Rough figures, taken from calculations and perturbed at random

When O on C's site next to interstitial O in 4H-SiC (P63mc) is calculated with approximate DFT-HSE06, the transition level ε(2+/0) measured from the VBM is 0.61 eV. When the vacancy-F pair (VHf–FO) in hafnia (Pca21, orthorhombic) is calculated with approximate DFT-HSE06 (remark: F_O–v_Hf(-5) may not be converged; F_O–v_Hf can rearrange into a lower defect), the transition level ε(3-/5-) measured from the VBM is 5.68 eV.